Machine-learning estimates, not calculations

ML-estimated r²SCAN+rVV10 predicts that Cmcm Pd3S(001) on Fdd2 Ag2O3(110) (remark: this method failed a lab check: work of separation) has a work of separation W<sub>sep</sub> of 2.68 J/m^2.

ML-estimated r²SCAN+rVV10 gives F-43m BAs(110) on Pna21 BiInO3(100) a work of separation W<sub>sep</sub> of 1.73 J/m^2.

ML-estimated r²SCAN+rVV10 gives Pbcn V2C(010) on Fm-3m Cu(110) a work of separation W<sub>sep</sub> of 3.44 J/m^2.

ML-estimated r²SCAN+rVV10 gives Fm-3m ZrC(100) on a P-6m2 InSe(0001) substrate (remark: this method failed a lab check: work of separation) a work of separation W<sub>sep</sub> of 0.53 J/m^2.

ML-estimated r²SCAN+rVV10 predicts that Fm-3m Pd(110) on a Fddd Sc<sub>2</sub>Te<sub>3</sub>(001) substrate (remark: this method failed a lab check: work of separation) has a work of separation W<sub>sep</sub> of 2.07 J/m^2.

ML-estimated r²SCAN+rVV10 predicts that Fm-3m BaO(100) on a Fm-3m RbCl(110) substrate has a work of separation W<sub>sep</sub> of 0.29 J/m^2.

ML-estimated r²SCAN+rVV10 gives I4/mcm Fe2B(001) on Pm-3m TaIr3(100) a work of separation W<sub>sep</sub> of 5.57 J/m^2.

ML-estimated r²SCAN+rVV10 gives Pbca ZnSb(100) on a R-3m NaLuS<sub>2</sub>(10-14) substrate a work of separation W<sub>sep</sub> of 0.34 J/m^2.

ML-estimated r²SCAN+rVV10 gives Cmcm SrSn(001) on a P2<sub>1</sub>/c Pt<sub>5</sub>Se<sub>4</sub>(001) substrate a work of separation W<sub>sep</sub> of 1.39 J/m^2.

ML-estimated r²SCAN+rVV10 gives Pnma Co2Si(100) on Pm-3m LaCd(100) a work of separation W<sub>sep</sub> of 3.95 J/m^2.

ML-estimated r²SCAN+rVV10 gives P-6m2 LiPd(0001) on a P4/nmm Ta<sub>2</sub>Se(001) substrate a work of separation W<sub>sep</sub> of 1.38 J/m^2.

ML-estimated r²SCAN+rVV10 gives Pnma GaO2H(100) on Fm-3m CsF(100) a work of separation W<sub>sep</sub> of 0.29 J/m^2.

ML-estimated r²SCAN+rVV10 gives Pa-3 PdAs<sub>2</sub>(100) on a Pa-3 RuSe<sub>2</sub>(100) substrate (remark: this method failed a lab check: work of separation) a work of separation W<sub>sep</sub> of 1.86 J/m^2.

ML-estimated r²SCAN+rVV10 gives F-43m GaAs(111)B on a R-3m KDyS<sub>2</sub>(0001) substrate a work of separation W<sub>sep</sub> of 0.64 J/m^2.

ML-estimated r²SCAN+rVV10 predicts that Immm V3B4(001) on Pm-3m VTc(111) has a work of separation W<sub>sep</sub> of 5.06 J/m^2.

ML-estimated r²SCAN+rVV10 gives Sr(111) on a B-terminated TaB<sub>2</sub>(0001) substrate (remark: this method has passed no lab check, and failed one on pairs that react) a work of separation W<sub>sep</sub> of 2.64 J/m^2.

ML-estimated r²SCAN+rVV10 gives Pm-3n Mo3Ge(100) on P63/mmc Zr2InN(10-10) a work of separation W<sub>sep</sub> of 2.64 J/m^2.

ML-estimated r²SCAN+rVV10 gives Fm-3m Ni(100) on a P6<sub>3</sub>/mmc WSe<sub>2</sub>(0001) substrate (remark: this method failed a lab check: work of separation) a work of separation W<sub>sep</sub> of 1.3 J/m^2.

ML-estimated r²SCAN+rVV10 gives I4/mmm Ca<sub>4</sub>Bi<sub>2</sub>O(001) on a P6<sub>3</sub>/mmc InGaO<sub>3</sub>(10-12) substrate a work of separation W<sub>sep</sub> of 1.2 J/m^2.

ML-estimated r²SCAN+rVV10 predicts that P6/mmm YbSi<sub>2</sub>(11-20) on a P-3m1 Sc<sub>2</sub>C(01-11) substrate has a work of separation W<sub>sep</sub> of 1.89 J/m^2.

ML-estimated r²SCAN+rVV10 gives Fm-3m HfO<sub>2</sub>(111) on a F-43m CuI(100) substrate a work of separation W<sub>sep</sub> of 0.41 J/m^2.

ML-estimated r²SCAN+rVV10 predicts that Fm-3m MgS(100) on Pnma SrCaGe(100) has a work of separation W<sub>sep</sub> of 0.5 J/m^2.